Surrogate-model predictions

Within ML-estimated r2SCAN+rVV10, C2/m NbAs2(001) on R-3c Ni3C(01-12) is found to have a W<sub>sep</sub> of 4.08 J/m^2. Within ML-estimated r2SCAN+rVV10, R-3m B (01-12) on a R-3m BaTiF<sub>6</sub> (01-12) substrate is found to have a W<sub>sep</sub> of 1.42 J/m^2. Within ML-estimated r2SCAN+rVV10, Fd-3m YIr<sub>2</sub> (100) on a Pm-3m LaPd<sub>3</sub> (100) substrate is found to have a W<sub>sep</sub> of 3.63 J/m^2. Cmcm CaPtO<sub>3</sub> (110) on a Fm-3m ZrO<sub>2</sub> (110) substrate was studied in ML-estimated r2SCAN+rVV10, where its W<sub>sep</sub> equals 2.55 J/m^2.